Properties predicted by machine learning for real and hypothetical materials.

* InMgCaNaS$_4$(010) surface [Pc, monoclinic]: ML-r2SCAN meta-GGA E$_{vac}$ − E$_{VBM}$ 5.83 eV
* tetragonal GeO$_2$ (110) on top of orthorhombic InS (010): ML-r²SCAN+rVV10 with HSE06 band edges valence band offset (GeO$_2$ relative to InS) -2.22 eV
* PtV$_3$Ti$_2$ [P6$_3$/mmc, hexagonal], Pt/V site exchange, charge: 0: ML-r2SCAN meta-GGA swap energy ΔE$_{swap}$ for two nearby atoms 0.76 eV
* Tl$_5$Pr$_3$O$_{12}$ [I$\bar{4}$3m, cubic], 300 K: ML-r2SCAN meta-GGA isotopically pure lattice thermal conductivity 2.37 W m⁻¹ K⁻¹
* SnLiKGeSb$_2$ [R3, rhombohedral]: ML-r²SCAN+rVV10 shear modulus μ 16.2 GPa
* CaRe/a-ZrO$_2$ interface: ML-r2SCAN meta-GGA (remark: a learned potential made the glass; this method failed a lab check) effective work function 3.54 eV
* amorphous La68Al18Sb14 oxide: ML-r2SCAN meta-GGA (remark: a learned potential made the glass) ΔE$_f$ -3.23 eV/atom
* In$_3$TiGd$_2$O$_8$ [Pnma, orthorhombic]: ML-r2SCAN meta-GGA m$_h$* 4.0 m_e
* Ca$_6$Sb$_2$AsP [P2$_1$/c, monoclinic], Sm$_{\mathrm{Ca}}$ defect: ML-r²SCAN+rVV10 with HSE06 band edges (remark: further charges may be stable; 4f levels left out) (+1/0) CTL above the VBM 1.61 eV
* a-Te$_{65}$Ga$_{17}$Si$_{12}$As$_6$: ML-r²SCAN+D3 (remark: a learned potential made the glass) ΔE$_f$ -0.08 eV/atom
* Nb$_2$Lu$_7$Ho$_7$O$_{16}$ [C2/m, monoclinic]: ML-r²SCAN+U B$_0$ 150 GPa
* a-Se$_{52}$As$_{27}$Si$_{15}$Ga$_6$: ML-r²SCAN+D3 (remark: a learned potential made the glass) ΔE$_f$ -0.22 eV/atom
* CoSi$_2$ (110)/1L-antimonene: ML-r²SCAN+rVV10 unrelaxed separation energy per unit area 1.36 J/m^2
* Pt$_3$Sn (111)/1L-HfS$_2$: ML-r²SCAN+rVV10 unrelaxed separation energy per unit area 0.82 J/m^2
* TiRhGa5 [F222], (011) surface: ML-RPBE H adsorption energy (RPBE) -0.09 eV
* Ca3Bi2Se6 [R-3m], N on Bi's site, in the growth that favours it most: ML-r²SCAN+rVV10 with HSE06 band edges (remark: further charges may be stable) defect formation energy at mid-gap 3.17 eV
* Pt2HfIn [I4/mmm], (001) surface: ML-r2SCAN meta-GGA work function 4.28 eV
* HfSiO(001) surface [P4/nmm, tetragonal]: ML-r2SCAN meta-GGA surface energy σ 0.91 J/m^2
* SnIn$_3$ [Pm$\bar{3}$m, cubic]: ML-r2SCAN meta-GGA shear modulus μ 5.2 GPa
* Mg$_2$Au/c-BN (001) metal-semiconductor junction: ML-r²SCAN with HSE06 band edges (remark: this method failed a lab check) Schottky barrier to the conduction band 2.91 eV
* SrMg$_4$P$_3$O$_{12}$F [P6$_3$, hexagonal]: ML-r2SCAN meta-GGA isotopically pure average lattice thermal conductivity at 300 K (r2SCAN, BTE) 3.00 W m⁻¹ K⁻¹
* La$_5$PbTe$_4$ [I4/m, tetragonal], Pb/La site exchange, charge: 0: ML-r2SCAN meta-GGA swap energy ΔE$_{swap}$ for two nearby atoms 4.38 eV
* niobium oxide arsenate [P$\bar{1}$, triclinic]: ML-r2SCAN meta-GGA (remark: without LO-TO splitting) ω$_{max}$(Γ) 960 1/cm
* a-HfO$_2$-PbO-ZrO$_2$-GeO$_2$ (22 mol% PbO, 13 mol% ZrO$_2$ and 13 mol% GeO$_2$, balance HfO$_2$): ML-r2SCAN meta-GGA (remark: a learned potential made the glass) static relative permittivity ε$_r$ 18.9
* InCrCo$_2$ [Fm$\bar{3}$m, cubic]: ML-r2SCAN meta-GGA plasma frequency ω$_p$ 2.94 eV
* Cu$_2$BiSb$_3$WSe$_{10}$ [P$\bar{1}$, triclinic], W$_{\mathrm{i}}$ defect: ML-HSE06 hybrid DFT (remark: further charges may be stable) (0/-1) CTL above the VBM 0.76 eV
* Cs$_2$SbCl$_6$ [I4$_1$/amd, tetragonal]: ML-r²SCAN+rVV10 plasma frequency ω$_p$ 1.06 eV
* Pb2CrO2(AsO3)2Cl [P-1], (100) surface, from the bulk band edges: ML-r2SCAN meta-GGA E$_{vac}$ − E$_{VBM}$ 6.87 eV
* ZrSrSO$_6$ [P312, trigonal]: ML-r²SCAN+rVV10 ΔE$_f$ -2.61 eV/atom
* NiTaSi [Pnma, orthorhombic]: ML-r2SCAN meta-GGA electron-phonon resistivity at 300 K 54 micro-ohm cm
* IrScSi [Pnma, orthorhombic]: ML-r2SCAN meta-GGA plasma frequency ω$_p$ 1.90 eV
* BiHo$_3$O$_7$ [Cmcm, orthorhombic]: ML-r2SCAN meta-GGA isotopically pure average lattice thermal conductivity at 300 K (r2SCAN, BTE) 2.49 W m⁻¹ K⁻¹